Surrogate-model predictions

When Ta₄AlC₃(0001) with a NbIr₃(110) overlayer is calculated with ML-predicted r²SCAN+rVV10, the work of separation per unit area is 6.25 J m-2. When P42/mnm MgSb2O6(001) on P42/mnm CoF2(110) is calculated with ML-predicted r²SCAN+rVV10, the work of separation per unit area is 1.46 J m-2. We ran ML-predicted r²SCAN+rVV10 on Pm-3m HoRh(111) on Pm-3m ZrRh3(111) and found that its work of separation per unit area is 3.6 J m-2. We ran ML-predicted r²SCAN+rVV10 on P63/mmc Ru(10-10) on I4/mmm OsAl2(110) (remark: this method failed a lab check: work of separation) and found that its work of separation per unit area is 4.97 J m-2. When Pm-3m TmMg(100) on Cmcm VB(010) is calculated with ML-predicted r²SCAN+rVV10, the work of separation per unit area is 3.44 J m-2. When cubic TaN(100) with a K(110) overlayer is calculated with ML-predicted r²SCAN+rVV10, the work of separation per unit area is 0.52 J m-2. We ran ML-predicted r²SCAN+rVV10 on CoSi(100) with a LaRh(010) overlayer and found that its work of separation per unit area is 2.34 J m-2. When RbAgO(101) with an In(101) overlayer is calculated with ML-predicted r²SCAN+rVV10 (remark: this method failed a lab check: work of separation), the work of separation per unit area is 0.53 J m-2. We ran ML-predicted r²SCAN+rVV10 on P-3m1 Ti2O(10-10) on I41/a ZrGeO4(001) (remark: this method failed a lab check: work of separation) and found that its work of separation per unit area is 3.21 J m-2. When Sr(001) on top of HfC(001) is calculated with ML-predicted r²SCAN+rVV10 (remark: this method has passed no lab check, and failed one on pairs that react), the interface separation energy is 1.24 J m-2. When Fm-3m VN(100) on Pbca HfO2(010) is calculated with ML-predicted r²SCAN+rVV10 (remark: this method failed a lab check: work of separation), the work of separation per unit area is 1.35 J m-2. When NiBr₂(0001) with an AuSn(101̄1) overlayer is calculated with ML-predicted r²SCAN+rVV10 (remark: this method failed a lab check: work of separation), the work of separation per unit area is 0.36 J m-2.